Calculated results with some random noise added

ferroelectric orthorhombic HfO2, Al on Hf's site next to La on Hf's site / approximate HSE06 (remark: the host may rearrange around Al_Hf–La_Hf(+1); the host may rearrange around La_Hf(+1)) / energy gain upon Al_Hf(0) + La_Hf(+1) → Al_Hf–La_Hf(+1) 1.18 eV
monoclinic ZrO2, Al occupying one Zr site in the first coordination shell of Ge at a site normally held by Zr / approximate HSE06 / neutral complex dissociation energy 0.35 eV
wurtzite GaN, Ge on Ga's site next to interstitial H / approximate HSE06 / binding energy, neutral complex from neutral partners 1.26 eV